# Values estimated by a neural network for real and hypothetical materials

crystal, space group, case, method, remark, result
NiMnS2, I-42d, (102) surface, ML-DFT-r2SCAN, -, work function φ 5.55 eV
Mo2B on Si(111), -, -, ML-DFT-r2SCAN, -, specific interfacial energy 1.17 J/m^2
chromium rhodium fluoride Cr2RhF8, "C2/m, No. 12", -, ML-DFT-HSE06, -, estimated band gap 1.53 eV
LaMoO4Cl, "P21/c, No. 14", -, ML-r2SCAN+U, -, estimated band gap 3.39 eV
amorphous barium hafnium oxide (Ba0.89Hf0.11O1.11), -, -, ML-r2SCAN with HSE06's shift, a learned potential made the glass; this method failed a lab check, estimated Tauc gap 3.75 eV
film of WIr3 on Si(110), -, -, ML-r2SCAN with HSE06 band edges, this method failed a lab check, Schottky barrier Φ_n 0.60 eV
CuTe(001) on a MgAl2O4(110) substrate, -, -, ML-r2SCAN+rVV10 with HSE06 band edges, this method failed a lab check, Schottky barrier Φ_n 4.27 eV
Ac3O2S3, I4/mmm, "neutral Ac vacancy, Ac-rich", ML-r2SCAN+rVV10, -, formation enthalpy 10.24 eV
radium iron uranium oxide Ra2FeUO6, "P21/c, No. 14", -, ML-r2SCAN+U, without LO-TO splitting, highest Γ-point phonon frequency 707 cm-1
TlLuO2, R-3m, -, ML-r2SCAN+rVV10, -, modulus of elasticity in shear 48.3 GPa
TlVO(SO4)2, "P212121, No. 19", Cl substitutional on O, ML-DFT-HSE06, further charges may be stable, trap level E_t − E_v (0/+1) 1.41 eV
In(101) on Al2O3(11−20) (corundum structure), -, -, ML-r2SCAN+rVV10, this method failed a lab check, separation work 0.57 J/m^2
"a-As-Ga (42 at.% Ga, balance As)", -, -, ML-r2SCAN+rVV10, a learned potential made the glass, mass density ρ_m 5.21 g/cm³
Pd3Sn(100) on a rhombohedral Bi2S3(0001) substrate, -, -, ML-r2SCAN+rVV10 with HSE06 band edges, this method failed a lab check, Schottky barrier Φ_n -0.50 eV
"amorphous tantalum hafnium aluminum oxide (Hf/(Ta+Hf+Al) = 0.39, Al/(Ta+Hf+Al) = 0.11)", -, -, ML-DFT-r2SCAN, a learned potential made the glass, static k value 17.0
lithium vanadium oxide LiVO3, "R3c, No. 161", "vacancy-mediated Li self-diffusion, ion charge: 1, path: the easiest", ML-r2SCAN on a learned potential's paths, -, diffusion energy barrier 0.97 eV
BaMg2Sb2(0001) with a Ba2SnO4(001) overlayer, -, -, ML-r2SCAN+rVV10 with HSE06 band edges, -, hole barrier from the film into the substrate -3.12 eV
Mg2Ti3O8, P63mc, interstitial B, "an ML model of the study of a defect (r2SCAN, against HSE06's band edges)", further charges may be stable, mid-gap defect formation energy in the most favourable chemical-potential limit -2.72 eV
film of Ti5Sn3 on InGaP2(110), -, -, ML-r2SCAN with HSE06 band edges, this method failed a lab check, Schottky barrier Φ_n 0.79 eV
Ca2MnAs2, C2/m, -, ML-r2SCAN+rVV10, -, effective mass of electrons 0.77 m0
Cs3ZnH5, I4/mcm, Ni on Zn's site, ML-r2SCAN with HSE06 band edges, further charges may be stable, trap level E_t − E_v (−1/0) 2.76 eV
Sn3As2P2, "Pmm2, No. 25", (031) surface plane, ML-DFT-r2SCAN, -, work function φ 4.81 eV
lithium silver vanadium oxide LiAg2VO4, "P21/c, No. 14", -, ML-DFT-r2SCAN, without LO-TO splitting, highest Γ-point phonon frequency 855 cm-1
film of LaPt2 on AlAs(110), -, -, ML-DFT-r2SCAN, -, specific interfacial energy 0.36 J/m^2
Zr4Sc5V8Ga2P4N8, "P4/nmm, No. 129", -, ML-DFT-r2SCAN, -, intraband plasma frequency 2.57 eV
Y11Pd4Al9 intermetallic, "Cmmm, No. 65", -, ML-DFT-r2SCAN, -, modulus of elasticity in shear 41.0 GPa
Cr5C4Bi, "Amm2, No. 38", -, ML-DFT-PBEsol, -, E_f 0.04 eV/atom
HfNbSb2H2, "P4/mmm, No. 123", -, ML-DFT-r2SCAN, -, estimated band gap 0.00 eV
ordered In0.5Al0.5Sb, "Pmn21, No. 31", (111) surface plane, ML-r2SCAN+rVV10, -, surface energy σ 0.65 J/m^2
amorphous Ni60Si40 oxynitride with 11% N, -, -, ML-r2SCAN+rVV10, a learned potential made the glass, formation energy relative to the pure elements -2.11 eV/atom
MoIr amorphous alloy (atomic ratio Mo:Ir = 60:40), -, -, ML-DFT-r2SCAN, a learned potential made the glass, formation energy relative to the pure elements 0.06 eV/atom
Y3CuSiS7, "P63, No. 173", (10-10) surface plane, ML-DFT-r2SCAN, -, surface energy σ 0.66 J/m^2